Compound	Space group	Theory	Bulk modulus B [GPa]
Nb$_3$NiV$_4$	P4/mmm, tetragonal	ML-DFT-r2SCAN	180
LiV2Al2C	P63/mmc	ML-r2SCAN+rVV10	117
Al$_4$IrPd$_2$Sr	R$\bar{3}$m, rhombohedral	ML-DFT-r2SCAN	87
CPd$_2$	Pnnm, orthorhombic	ML-DFT-r2SCAN	184